Rough figures, taken from calculations and perturbed at random.

Using approximate HSE06, we find that the pair binding energy (neutral defects, energy cost of separating the pair) for B on Si's site next to interstitial H in beta-Si3N4 (P63/m) is about 4.6 eV.
The pair binding energy (neutral defects, energy cost of separating the pair) for N on O's site next to a vacancy of O in wurtzite ZnO (P63mc), according to approximate HSE06, is 0.25 eV.
Q: What is the approximate HSE06 pair binding energy (neutral defects, energy cost of separating the pair) for a missing Sn atom paired with Sb substituting for Sn in rutile SnO2 (remark: the host may rearrange around Sb_Sn–v_Sn(0); Sb_Sn–v_Sn can rearrange into a lower defect; v_Sn(0) can rearrange into a lower defect; the host may rearrange around v_Sn(0); v_Sn can rearrange into a lower defect)? A: about 1.9 eV.
Next is Mn substituting for Ga paired with Be substituting for Ga in GaN, where approximate HSE06 puts the pair binding energy (neutral defects, energy cost of separating the pair) at about 0.6 eV.
The approximate HSE06 result for the pair binding energy (neutral defects, energy cost of separating the pair) of Ta on Hf's site next to interstitial N in monoclinic HfO2 (P21/c) (remark: Ta_Hf–N_i can rearrange into a lower defect; N_i can rearrange into a lower defect) is about 2.2 eV.
Our approximate HSE06 estimate of the pair binding energy (neutral defects, energy cost of separating the pair) for In on Cd's site next to P on Te's site in zinc-blende CdTe (F-43m) is 1.98 eV.
In the case of a tungsten divacancy in 2H-WS2 (P6_3/mmc), the pair binding energy (neutral defects, energy cost of separating the pair) from approximate HSE06 is 2.79 eV.
Note on a missing S atom paired with N substituting for S in 2H-WS2 (P6_3/mmc): pair binding energy (neutral defects, energy cost of separating the pair) with approximate HSE06 is 0.93 eV.
For substitutional Bi paired with substitutional B in Si, the pair binding energy (neutral defects, energy cost of separating the pair) at the approximate HSE06 level of theory is 1.55 eV.
The approximate HSE06 result for the pair binding energy (neutral defects, energy cost of separating the pair) of a missing Se atom paired with Ta substituting for W in 2H-WSe2 (P6_3/mmc) is 0.03 eV.
In approximate HSE06, the pair binding energy (neutral defects, energy cost of separating the pair) associated with substitutional In paired with substitutional Bi in Ge is 1.34 eV.
With exchange and correlation described by approximate HSE06, the pair binding energy (neutral defects, energy cost of separating the pair) for vanadium substituting for Si paired with Ge substituting for Si in 4H-SiC (P6_3mc) is about 0.2 eV.
With exchange and correlation described by approximate HSE06, the pair binding energy (neutral defects, energy cost of separating the pair) for a missing C atom paired with S substituting for C in 4H-SiC is about 3.33 eV.
For Si substituting for Al paired with Ge substituting for Al in AlN, the pair binding energy (neutral defects, energy cost of separating the pair) at the approximate HSE06 level of theory is 2.0 eV.
